Estimates, from a fitted model

# ML-estimated resistivity ρ [μΩ cm]; ML-estimated highest phonon frequency [cm-1]
Zr2SAl 50 407
GdGe3Fe (I4mm, No. 107) 100 300
YZnMn 110 215
BaCr2P2 110 361
TbZn4Rh 32 253
Cd24Ag15Kr2 17 173
ScV6Rh6 72 297
Ti3Al0.92In0.08C2 37 666